Machine-learning estimates, not calculations

We ran ML-predicted r2SCAN+rVV10 on cubic CoSi2(111) grown on hexagonal Zr5Si3(10-11) and found that its work of separation W_sep is 3.3 J/m2.
When tetragonal CdZnTe2(112) [zincblende (110)] grown on cubic RbI(110) is calculated with ML-predicted r2SCAN+rVV10, the work of separation W_sep is 0.21 J/m2.
We ran ML-predicted r2SCAN+rVV10 on an Ir(111) coating on BaWO4(001) (scheelite structure) (remark: this method failed a lab check: a work of adhesion's change between two substrates) and found that its work of separation W_sep is 0.83 J/m2.
When hexagonal CdSe(0001)A grown on orthorhombic BaBr2(001) is calculated with ML-predicted r2SCAN+rVV10, the work of separation W_sep is 0.34 J/m2.
When cubic NbC(100) grown on cubic MgPd(110) is calculated with ML-predicted r2SCAN+rVV10, the work of separation W_sep is 1.85 J/m2.
We ran ML-predicted r2SCAN+rVV10 on cubic Ni(110) grown on cubic AgBr(111) (remark: this method failed a lab check: work of separation) and found that its work of separation W_sep is 1.65 J/m2.
We ran ML-predicted r2SCAN+rVV10 on orthorhombic PtO2(010) grown on trigonal Sm2O2S(0001) and found that its work of separation W_sep is 2.04 J/m2.
We ran ML-predicted r2SCAN+rVV10 on tetragonal Sr2Nb5O9(001) grown on cubic Ti3AlN(100) and found that its work of separation W_sep is 3.06 J/m2.
When cubic LuPd(111) grown on rhombohedral NaRhO2(0001) is calculated with ML-predicted r2SCAN+rVV10 (remark: this method failed a lab check: work of separation), the work of separation W_sep is 0.85 J/m2.
When P4/nmm SnO(001) on Fd-3m CoCr2O4(100) is calculated with ML-predicted r2SCAN+rVV10, the work of separation W_sep is 0.94 J/m2.
We ran ML-predicted r2SCAN+rVV10 on orthorhombic IrGe(101) grown on tetragonal Ba2CaWO6(112) (remark: this method failed a lab check: work of separation) and found that its work of separation W_sep is 1.33 J/m2.
We ran ML-predicted r2SCAN+rVV10 on tetragonal Ba3In2O6(001) grown on cubic BaF2(110) and found that its work of separation W_sep is 0.95 J/m2.
We ran ML-predicted r2SCAN+rVV10 on cubic ErSb(100) grown on orthorhombic Sr2In2O5(100) (remark: this method failed a lab check: work of separation) and found that its work of separation W_sep is 2.42 J/m2.
We ran ML-predicted r2SCAN+rVV10 on trigonal Sb2Te(0001) grown on rhombohedral RbLuSe2(0001) (remark: this method failed a lab check: work of separation) and found that its work of separation W_sep is 0.3 J/m2.
We ran ML-predicted r2SCAN+rVV10 on rhombohedral Ni3S2(10-11) grown on monoclinic Ni3Sn4(001) and found that its work of separation W_sep is 1.48 J/m2.
We ran ML-predicted r2SCAN+rVV10 on P63/mmc Sr(10-10) on P63/mmc ZrNi3(10-10) and found that its work of separation W_sep is 2.31 J/m2.
When cubic PrPt2(110) grown on rhombohedral Ti5Al2C3(0001) is calculated with ML-predicted r2SCAN+rVV10, the work of separation W_sep is 4.08 J/m2.
We ran ML-predicted r2SCAN+rVV10 on cubic NdSb(100) grown on tetragonal AlGaAs2(001) [zincblende (100)] (remark: this method failed a lab check: work of separation) and found that its work of separation W_sep is 0.89 J/m2.
When rhombohedral HgIn(11-20) grown on cubic Cu(110) is calculated with ML-predicted r2SCAN+rVV10, the work of separation W_sep is 2.11 J/m2.
We ran ML-predicted r2SCAN+rVV10 on Fddd TiGe2(010) on Fm-3m Co(111) and found that its work of separation W_sep is 3.28 J/m2.
We ran ML-predicted r2SCAN+rVV10 on trigonal Nd2O2Se(01-11) grown on tetragonal PbTiO3(100) and found that its work of separation W_sep is 1.57 J/m2.
We ran ML-predicted r2SCAN+rVV10 on P213 RhSi(100) on Im-3m Ta(110) and found that its work of separation W_sep is 4.23 J/m2.
When cubic SrHg(111) grown on cubic Ge(110) is calculated with ML-predicted r2SCAN+rVV10 (remark: this method failed a lab check: work of separation), the work of separation W_sep is 1.67 J/m2.
We ran ML-predicted r2SCAN+rVV10 on orthorhombic BaCO3(001) grown on tetragonal BaO2(110) and found that its work of separation W_sep is 0.53 J/m2.
We ran ML-predicted r2SCAN+rVV10 on hexagonal AuSn(10-11) grown on rhombohedral RbErS2(0001) (remark: this method failed a lab check: work of separation) and found that its work of separation W_sep is 0.44 J/m2.
We ran ML-predicted r2SCAN+rVV10 on orthorhombic Ca3GeO(110) grown on trigonal MgBr2(0001) and found that its work of separation W_sep is 0.36 J/m2.
When tetragonal NbIr(101) grown on trigonal BaMg2Bi2(10-11) is calculated with ML-predicted r2SCAN+rVV10 (remark: this method failed a lab check: work of separation), the work of separation W_sep is 1.68 J/m2.
We ran ML-predicted r2SCAN+rVV10 on Pm-3n V3Si(110) on Fm-3m Na2S(110) (remark: this method failed a lab check: work of separation) and found that its work of separation W_sep is 1.54 J/m2.
We ran ML-predicted r2SCAN+rVV10 on P-31c Ti6O(10-10) on P-31m Ta2N(10-10) and found that its work of separation W_sep is 5.98 J/m2.
When rhombohedral KHoS2(0001) grown on cubic Rb2PbCl6(111) is calculated with ML-predicted r2SCAN+rVV10, the work of separation W_sep is 0.51 J/m2.
When cubic Cr(110) grown on rhombohedral HgIn(11-20) is calculated with ML-predicted r2SCAN+rVV10, the work of separation W_sep is 2.31 J/m2.
When cubic ZrOS(110) grown on orthorhombic Ca2SnO4(010) is calculated with ML-predicted r2SCAN+rVV10, the work of separation W_sep is 1.95 J/m2.